Neural-network predictions for materials that may not exist:

When RaMg2Br6 (P-31m) is calculated with ML-r2SCAN+rVV10 shifted to the HSE06 gap, the V-number is 35.8.
We ran ML-r2SCAN shifted to the HSE06 gap on Na4UO2(SnO3)3 (No. 9) and found that its V-number is 27.3.